Estimates for ideal, clean interfaces

Q: What does ML-predicted r2SCAN+rVV10 give for NbAu2 (10-10) (P6/mmm) with a V2B3 (111) (Cmcm) overlayer?
A: The work of separation is 4.83 J/m².

Task: estimate the ML-predicted r2SCAN+rVV10 result for cuprous oxide (111) (Pn-3m) with a ThGe (100) (Fm-3m) overlayer (remark: this method failed a lab check: work of separation).
Answer: work of separation 2.12 J/m²

Task: estimate the ML-predicted r2SCAN+rVV10 result for hafnium digermanide (021) (Cmcm) with a PdCoO2 (01-12) (R-3m) overlayer.
Answer: work of separation 1.75 J/m²

Task: estimate the ML-predicted r2SCAN+rVV10 result for niobium diarsenide (001) (C2/m) with a calcium (110) (Fm-3m) overlayer.
Answer: work of separation 3.36 J/m²

Task: estimate the ML-predicted r2SCAN+rVV10 result for niobium phosphide (103) (I41md) with a chrome carbide (001) (Pnma) overlayer.
Answer: work of separation 3.79 J/m²

Q: What does ML-predicted r2SCAN+rVV10 give for molybdenum monoboride (001) (I41/amd) with a dimolybdenum boride (101) (I4/mcm) overlayer?
A: The work of separation is 4.97 J/m².

Q: What does ML-predicted r2SCAN+rVV10 give for P63/mmc PdTe(10-10) on I4/mmm WSi2(101)?
A: The work of separation is 1.72 J/m².

Q: What does ML-predicted r2SCAN+rVV10 give for neodymium oxide (0001) (P-3m1) with a CuScS2 (11-20) (P3m1) overlayer?
A: The work of separation is 1.13 J/m².